ML-r²SCAN+rVV10 predicts that InBiAg2S4 (space group P2/c) has a shear modulus of elasticity of 21.8 GPa.
ML-DFT-r2SCAN predicts that the (110) face of I2RhH6 (space group Fm-3m) has an electron work function of 4.89 eV.
ML-DFT-r2SCAN predicts that InZnTaHfOx glass (In:Zn:Ta:Hf = 79:10:6:5) (remark: a learned potential made the glass) has a DC dielectric constant of 17.1.
ML-r²SCAN+rVV10 with HSE06 band edges predicts that a C2/m Nb2Se (001)/R-3m Bi2GeTe4 (0001) Schottky contact (remark: this method failed a lab check) has a barrier height Φ_Bn of -0.56 eV.
ML-DFT-r2SCAN predicts that the (10-12) face of Cr2NiSr3O9 (space group P63/mmc) has an electron work function of 4.96 eV.
ML-DFT-HSE06 gives EuGaSi2O7 (space group C2) a predicted band gap of 3.30 eV.
ML-r²SCAN+rVV10 with HSE06 band edges gives Cr(110) on YOF(0001) (rhombohedral oxyfluoride structure) a barrier height Φ_Bn of 2.37 eV.
ML-DFT-r2SCAN gives FrNa14In7BrO14F11 (space group C2/c) a valence-band hole effective mass of 7.0 m0.
ML-r²SCAN+rVV10 with HSE06 band edges gives P63/mmc LaSeF(10-10) on Pnma GeSe(001) a ΔE_v (LaSeF relative to GeSe) of -0.92 eV.
ML-DFT-r2SCAN gives D019 SnMg3 an enthalpy of formation of -0.07 eV/atom.
ML-r²SCAN+rVV10 with HSE06 band edges predicts that monolayer ZrSe2/Zn (10-10) (remark: this method failed a lab check) has a barrier height Φ_Bn of 0.26 eV.
ML-PBE0 gives FeLuO3 (space group Imma) an optical dielectric constant of 5.08.